Estimated by a model fitted to DFT

Calculations on Fm-3m NbN(100) on C2/m In2Si2O7(010) with ML-estimated r2SCAN+rVV10 (remark: this method failed a lab check: work of separation) yield a separation work of 2.12 J m-2.
Calculations on P6222 NbSi2(10-10) on I-42d CuInSe2(110) with ML-estimated r2SCAN+rVV10 (remark: this method failed a lab check: work of separation) yield a separation work of 1.5 J m-2.
Calculations on Pm-3m TbMg(110) on Pnnm PtGe2(101) with ML-estimated r2SCAN+rVV10 yield a separation work of 2.66 J m-2.
With ML-estimated r2SCAN+rVV10, we obtain for cubic Co$_{2}$MnSi(111) on a hexagonal PtSn(10$\bar{1}$1) substrate a separation work of 3.6 J m-2.
With ML-estimated r2SCAN+rVV10, we obtain for cubic Ag(110) on a tetragonal Hf$_{3}$Ge$_{2}$(110) substrate a separation work of 2.78 J m-2.
With ML-estimated r2SCAN+rVV10, we obtain for hexagonal Zr$_{5}$Si$_{3}$(10$\bar{1}$0) on a hexagonal WSe$_{2}$(0001) substrate (remark: this method failed a lab check: work of separation) a separation work of 1.47 J m-2.
With ML-estimated r2SCAN+rVV10, we obtain for rhombohedral PtCoO$_{2}$(01$\bar{1}$2) on an orthorhombic SrSn(010) substrate a separation work of 1.48 J m-2.
Calculations on cubic MgCu$_{2}$(110) on a rhombohedral PtTe(0001) substrate with ML-estimated r2SCAN+rVV10 yield a separation work of 1.62 J m-2.
Calculations on Ta-terminated 211 MAX-structured Ta$_{2}$AlC(0001) with an Ag(111) overlayer with ML-estimated r2SCAN+rVV10 (remark: this method has passed no lab check, and failed one on pairs that react) yield an ideal work of separation (W$_{sep}$) of 3.14 J m-2.
With ML-estimated r2SCAN+rVV10, we obtain for hexagonal WC(10$\bar{1}$0) on a cubic LaH$_{2}$(111) substrate a separation work of 3.14 J m-2.
Calculations on cubic PtIn$_{2}$(110) on a monoclinic La$_{2}$SiO$_{5}$(010) substrate with ML-estimated r2SCAN+rVV10 (remark: this method failed a lab check: work of separation) yield a separation work of 0.8 J m-2.
With ML-estimated r2SCAN+rVV10, we obtain for tetragonal HfO$_{2}$(100) on a rhombohedral Al$_{2}$O$_{3}$(01$\bar{1}$2) substrate a separation work of 2.03 J m-2.
Calculations on Ag(111) on N-ended Ta2N(0001) (ε-Fe2N structure) with ML-estimated r2SCAN+rVV10 (remark: this method has passed no lab check, and failed one on pairs that react) yield an ideal work of separation (W$_{sep}$) of 1.34 J m-2.
Calculations on I-42m Cu2CdSnS4(001) on Fd-3m Ge(100) with ML-estimated r2SCAN+rVV10 yield a separation work of 0.74 J m-2.
Calculations on tetragonal TiSb$_{2}$(101) on a hexagonal Ti$_{2}$InN(0001) substrate with ML-estimated r2SCAN+rVV10 yield a separation work of 3.52 J m-2.
With ML-estimated r2SCAN+rVV10, we obtain for Rh(111) on B-ended W2B(001) (CuAl2 structure) (remark: this method has passed no lab check, and failed one on pairs that react) an ideal work of separation (W$_{sep}$) of 4.95 J m-2.
With ML-estimated r2SCAN+rVV10, we obtain for orthorhombic Pd$_{3}$B(110) on a monoclinic CaGa$_{4}$O$_{7}$(20$\bar{1}$) substrate (remark: this method failed a lab check: work of separation) a separation work of 1.29 J m-2.
Calculations on hexagonal MnAs(10$\bar{1}$0) on a cubic TiN(100) substrate with ML-estimated r2SCAN+rVV10 yield a separation work of 0.9 J m-2.
Calculations on hexagonal CoSn(20$\bar{2}$1) on a hexagonal Hf(10$\bar{1}$1) substrate with ML-estimated r2SCAN+rVV10 yield a separation work of 3.49 J m-2.
With ML-estimated r2SCAN+rVV10, we obtain for tetragonal MnPt(001) on a tetragonal RbN$_{3}$(001) substrate (remark: this method failed a lab check: work of separation) a separation work of 1.51 J m-2.
Calculations on scheelite-structured SrMoO$_{4}$(112) with an Au(111) overlayer with ML-estimated r2SCAN+rVV10 (remark: this method failed a lab check: a work of adhesion's change between two substrates) yield an ideal work of separation (W$_{sep}$) of 0.53 J m-2.
With ML-estimated r2SCAN+rVV10, we obtain for Cmce Ga(100) on P6/mmm NbB2(10-11) a separation work of 1.92 J m-2.
Calculations on orthorhombic SrSn(001) on a cubic CdF$_{2}$(111) substrate with ML-estimated r2SCAN+rVV10 (remark: this method failed a lab check: work of separation) yield a separation work of 1.31 J m-2.
With ML-estimated r2SCAN+rVV10, we obtain for Ibam V6Si5(010) on C2/c Cu6Sn5(100) a separation work of 2.84 J m-2.